Estimates, from a fitted model

For each compound: ML-estimated fundamental band gap [electronvolts]; ML-estimated formation enthalpy [eV/atom]
AgNbB₀.₀₀₅O₂.₂₅S₀.₇₅: 1.88 -1.8
hexagonal Al₀.₄In₀.₆N (P6₃mc): 2.32 -0.67
Cs2AgBi0.2Sb0.8Br6: 2.14 -1.2
BaSnS3: 1.69 -1.4
Na₂Ga₃AgS₆: 2.90 -1.0
Na₉Er₃S₁₄: 2.72 -1.5
NaPTe₂: 1.10 -0.40
GaAsS₄: 2.78 -0.42
SrN₄Cl₂O₆: 3.35 -0.74
Ag₂PbI₄: 2.15 -0.44
cubic In₀.₅₃Ga₀.₃₅₁₅Pd₀.₀₁₈₅Al₀.₁As (F4̄3m): 0.90 -0.35
TaBr₄: 1.57 -1.0
InCr₅S₈: 0.93 -0.9
Pr₀.₉₁₂Sm₀.₀₄₈FeO₃: 2.06 -2.8
Zn0.92Mn0.08Te: 2.29 -0.58
EuNa₂SnS₄: 2.29 -1.4